Machine-learning estimates (not calculations).

According to an ML model of a dielectric-dependent hybrid + SOC, LaInO3/BaTiO3 on CaZrO3(001) (remark: this method failed a lab check) has a valence band lineup (first layer measured from the second layer) of -0.10 eV.

According to an ML model of a dielectric-dependent hybrid + SOC, CaSnO3/La0.5Bi0.5InO3 on SrZrO3(001) (remark: this method failed a lab check) has a valence band lineup (first layer measured from the second layer) of -1.30 eV.

At the ML model of a dielectric-dependent hybrid + SOC level, BiScO3/La0.5Y0.5LuO3 on BiScO3(001) (remark: this method failed a lab check) shows a valence band lineup (first layer measured from the second layer) of 0.31 eV.

According to an ML model of a dielectric-dependent hybrid + SOC, the junction between LaGa₀.₂₅Y₀.₇₅O₃ and CaHfO₃, pseudomorphic on SrTiO₃(001) (remark: this method failed a lab check) has a valence band lineup (first layer measured from the second layer) of 0.45 eV.

According to an ML model of a dielectric-dependent hybrid + SOC, the junction between BiScO₃ and PbTiO₃, pseudomorphic on SrZrO₃(001) (remark: this method failed a lab check) has a valence band lineup (first layer measured from the second layer) of -0.36 eV.

According to an ML model of a dielectric-dependent hybrid + SOC, β-Al1.5In0.25Ga0.25O3/β-ScInO3 on β-Al0.75Ga1.25O3(−201) (remark: this method failed a lab check) has a valence band lineup (first layer measured from the second layer) of -0.79 eV.

At the ML model of a dielectric-dependent hybrid + SOC level, the junction between SrZrO₃ and SrSnO₃, pseudomorphic on SrHfO₃(001) (remark: this method failed a lab check) shows a valence band lineup (first layer measured from the second layer) of 0.07 eV.

At the ML model of a dielectric-dependent hybrid + SOC level, the junction between β-(In₀.₁₂₅Ga₀.₈₇₅)₂O₃ and β-Al₁.₂₅In₀.₂₅Ga₀.₅O₃, pseudomorphic on β-Al₀.₅Ga₁.₅O₃(2̄01) (remark: this method failed a lab check) shows a valence band lineup (first layer measured from the second layer) of 0.28 eV.

At the ML model of a dielectric-dependent hybrid + SOC level, β-Al0.5In0.5GaO3/β-Al1.5Ga0.5O3 on β-Sc2O3(010) (remark: this method failed a lab check) shows a valence band lineup (first layer measured from the second layer) of 0.43 eV.

According to an ML model of a dielectric-dependent hybrid + SOC, the junction between PbSnO₃ and KNbO₃, pseudomorphic on PbHfO₃(001) (remark: this method failed a lab check) has a valence band lineup (first layer measured from the second layer) of 0.23 eV.

According to an ML model of a dielectric-dependent hybrid + SOC, the junction between Ba₀.₅Ca₀.₅HfO₃ and AgNbO₃, pseudomorphic on KTa₀.₂₅Nb₀.₇₅O₃(001) (remark: this method failed a lab check) has a valence band lineup (first layer measured from the second layer) of -1.17 eV.

According to an ML model of a dielectric-dependent hybrid + SOC, the junction between β-Al₀.₇₅In₀.₂₅GaO₃ and β-Al₀.₅In₀.₂₅Ga₁.₂₅O₃, pseudomorphic on β-AlIn₀.₂₅Ga₀.₇₅O₃(2̄01) (remark: this method failed a lab check) has a valence band lineup (first layer measured from the second layer) of -0.11 eV.